Surrogate-model predictions (not first-principles results).

With ML-hybrid DFT (HSE06), we obtain for a (110)-oriented surface of WAsO4Cl [C2/c, No. 15] (from the bulk band edges) an ionization potential of 8.5 eV.

Calculations on a (101)-oriented surface of Sn2InBi3O8 [P42/nmc, No. 137] (from the bulk band edges) with ML-r²SCAN+rVV10 yield an ionization potential of 4.4 eV.

With ML-r²SCAN+rVV10, we obtain for the (011) surface of C5H10N2O2 [P21/c] (from the bulk band edges) an ionization potential of 5.8 eV.

Calculations on a (100)-oriented surface of potassium triniobate [Cmcm, No. 63] (from the bulk band edges) with ML-DFT (r2SCAN) yield an ionization potential of 6.4 eV.